Estimated by a model fitted to DFT

| Compound | Case | Theory | Remark | Result |
|---|---|---|---|---|
| cubic CeO2 | C on Ce's site next to Ca on Ce's site | estimated HSE06 | shallow levels aren't counted | +1/0 transition level relative to the CBM (downward) 2.67 eV |
| 4H-SiC | Pt_Si substitutional defect adjacent to Cl substituting for Si | estimated HSE06 | shallow levels aren't counted | transition level below conduction band (+2/+1) 2.1 eV |
| cubic In2O3 | Be_In substitutional defect and the Zn-on-In substitution side by side | estimated HSE06 | shallow levels aren't counted | +1/0 thermodynamic level below the CBM 1.71 eV |
| wurtzite BeO | substitutional La on the Be sublattice beside Br on the O site | ML-estimated HSE06 | shallow levels aren't counted | transition level below conduction band (0/-2) 0.89 eV |
| α-Al2O3 | nearest-neighbour pair of the Ta_Al substitutional defect and the O vacancy | ML-estimated HSE06 | shallow levels aren't counted | +1/0 thermodynamic level below the CBM 2.54 eV |
| crystalline InGaZnO4, with Ga and Zn ordered in rows | Nb_In substitution next to an O_Zn substitution | ML-estimated HSE06 | shallow levels aren't counted | transition level below conduction band (+3/+2) 2.04 eV |
| rock-salt MgO | Zr at a Mg site paired with interstitial Co | surrogate HSE06 | shallow levels aren't counted | 0/-1 thermodynamic level below the CBM 0.49 eV |
| low quartz (silica) | Ge on the Si site adjacent to vanadium at an interstitial site | ML-HSE06 | shallow levels aren't counted | transition level ε(0/+) measured down from the CBM 2.98 eV |
| monoclinic Ga2O3 | complex of Be on the Ga site and Se substituting for O | ML-HSE06 | shallow levels aren't counted | +1/-1 level below the conduction band minimum 2.15 eV |